Estimates for ideal, clean interfaces

crystal  method  remark  interfacial work of separation [J/m²]
Fm-3m Pd(110) on Pnma Sb2Se3(101)  ML-r2SCAN+rVV10  this method failed a lab check: work of separation  2.42
cubic HoTl(110) deposited on PuBr3-type DyCl3(001)  ML-r2SCAN+rVV10  this method failed a lab check: work of separation  1.02
rhombohedral MoB2(10-14) deposited on trigonal CaZn2P2(10-11)  ML-r2SCAN+rVV10  this method failed a lab check: work of separation  1.49
tetragonal Zr9S2(001) deposited on fcc Rh(100)  ML-r2SCAN+rVV10  -  5.44
fcc Pt(110) deposited on scheelite-type SrZnF4(001)  ML-r2SCAN+rVV10  this method failed a lab check: work of separation  0.81
P63/mmc Be(10-10) on Im-3m Ta(110)  ML-r2SCAN+rVV10  -  4.73
hexagonal Ti(10-11) deposited on monoclinic NbSb2(20-1)  ML-r2SCAN+rVV10  -  3.1
A15 Cr3Si(111) deposited on hexagonal MoSe2(0001)  ML-r2SCAN+rVV10  this method failed a lab check: work of separation  1.39
P-3m1 Nd2O2Se(0001) on I4/mmm Ca4As2O(101)  ML-r2SCAN+rVV10  -  0.83
orthorhombic PdGe(011) deposited on fcc Au(100)  ML-r2SCAN+rVV10  -  2.26
cubic InSb(110) deposited on skutterudite CoSb3(110)  ML-r2SCAN+rVV10  -  1.23
tetragonal NiSi3P4(102) deposited on rhombohedral Al2O3(01-12)  ML-r2SCAN+rVV10  -  0.73